Surrogate-model predictions

[ML-hybrid DFT (HSE06)] AlAs (space group F-43m), N migration by the vacancy mechanism, zinc-blende, on As's site, paired with a vacancy of As, charge +1: migration barrier = 2.73 eV
[ML-estimated hybrid DFT (HSE06)] GaN (gallium mononitride), pair made of an interstitial Ni atom and an interstitial Be atom (remark: shallow levels aren't counted): (+3/+2) triple donor level above the valence band = 0.7 eV
[ML-predicted hybrid DFT (HSE06)] cubic Y2O3 (space group Ia-3), N on O's site next to interstitial Cl: binding energy Eb for N_O^× + Cl_i^× → (N_O–Cl_i)^× (isolated defects minus complex) = 1.12 eV
[ML-hybrid DFT (HSE06)] AlN (aluminium nitride), pair made of a Si-for-N substitution and a Ca-for-Al substitution: binding energy Eb for Ca_Al^• + Si_N^••• → (Ca_Al–Si_N)^•••• (isolated defects minus complex) = 4.03 eV
[surrogate hybrid DFT (HSE06)] MgO (magnesium monoxide), pair made of an interstitial Cu atom and a Ti-for-Mg substitution: binding energy Eb for Ti_Mg^•• + Cu_i^• → (Ti_Mg–Cu_i)^••• (isolated defects minus complex) = -0.57 eV
[ML-estimated hybrid DFT (HSE06)] theta-aluminum(III) oxide, pair made of an interstitial H atom and an In-for-Al substitution: binding energy Eb for p-type limit, EF = Ev (isolated defects minus complex) = 0.04 eV
[ML-hybrid DFT (HSE06)] 4H-carborundum (space group P6_3mc), pair made of a Sn-for-C substitution and an O-for-C substitution: binding energy Eb for neutral pair from neutral constituents (isolated defects minus complex) = 1.39 eV
[estimated DFT (r2SCAN)] ordered ferroelectric Hf0.5Zr0.5O2 (space group Pc), Si diffusing interstitially, 2+ charge state: migration barrier = 1.65 eV
[ML-predicted hybrid DFT (HSE06)] 2H-tungsten(IV) selenide, pair made of a Ti-for-W substitution and a Sn-for-W substitution: binding energy Eb for n-type limit, EF = Ec (isolated defects minus complex) = -1.53 eV
[ML-predicted DFT (r2SCAN)] ZnO (zinc monoxide), As diffusing interstitially, 1+ charge state: migration barrier = 0.94 eV
[surrogate hybrid DFT (HSE06)] monoclinic zirconium(IV) oxide (space group P2_1/c), Ti diffusing interstitially, 1+ charge state: migration barrier = 2.65 eV
[surrogate hybrid DFT (HSE06)] beta-gallium sesquioxide, pair made of a Li-for-Ga substitution and a Cd-for-Ga substitution (remark: shallow levels aren't counted): (-2/-3) triple acceptor level above the valence band = 2.29 eV
[estimated hybrid DFT (HSE06)] Cu2O (red copper oxide) (space group Pn-3m), pair made of an interstitial C atom and a Na-for-Cu substitution (remark: shallow levels aren't counted): (+2/+1) double donor level above the valence band = 0.37 eV
[ML-predicted hybrid DFT (HSE06)] rutile TiO2 (space group P42/mnm), Ag on Ti's site next to Sc on Ti's site: binding energy Eb for Ag_Ti′′′ + Sc_Ti′ → (Ag_Ti–Sc_Ti)′′′′ (isolated defects minus complex) = -0.23 eV
[ML-predicted hybrid DFT (HSE06)] CaF2 (space group Fm-3m), Sn migration by the vacancy mechanism, fluorite-type, on Ca's site, paired with a vacancy of Ca, charge 0: migration barrier = 2.48 eV
[estimated hybrid DFT (HSE06)] rutile GeO2 (space group P42/mnm), Ti on Ge's site next to W on Ge's site (remark: shallow levels aren't counted): (+1/0) donor level above the valence band = 3.29 eV
[ML-estimated DFT (r2SCAN)] ZnTe (zinc telluride), Cr diffusing interstitially, 1+ charge state: migration barrier = 0.59 eV
[ML-DFT (r2SCAN)] polar orthorhombic hafnium(IV) oxide (space group Pca2_1), I diffusing interstitially, 1- charge state: migration barrier = 1.13 eV
[estimated hybrid DFT (HSE06)] rutile SnO2 (space group P42/mnm), C on O's site next to interstitial Na: binding energy Eb for p-type limit, EF = Ev (isolated defects minus complex) = -1.7 eV
[ML-hybrid DFT (HSE06)] InP (indium monophosphide), pair made of a Ta-for-In substitution and antisite P on the In sublattice (remark: shallow levels aren't counted): (+4/+3) transition level below the conduction band = 1.1 eV
[ML-hybrid DFT (HSE06)] 2H-moly disulfide (space group P6_3/mmc), pair made of a Re-for-Mo substitution and a F-for-S substitution (remark: shallow levels aren't counted): (+1/0) donor level above the valence band = 0.53 eV
[ML-estimated hybrid DFT (HSE06)] rhombohedral perovskite lanthanum aluminium oxide, pair made of a Ta-for-La substitution and a C-for-Al substitution (remark: shallow levels aren't counted): (+4/+3) transition level above the valence band = 0.13 eV
[estimated hybrid DFT (HSE06)] GaAs (gallium monoarsenide), pair made of a Se-for-As substitution and an Ag-for-Ga substitution (remark: shallow levels aren't counted): (0/-1) acceptor level above the valence band = 0.29 eV
[ML-estimated DFT (r2SCAN)] zinc-blende boron nitride (space group F-43m), Be diffusing interstitially, 2+ charge state: migration barrier = 1.72 eV